Estimates for ideal, clean interfaces

TiGa$_{3}$(001)/Ca$_{3}$Ti$_{2}$O$_{7}$(100)
functional: surrogate r2SCAN+rVV10
remark: this method failed a lab check: work of separation
interface separation energy: 2.14 J/m2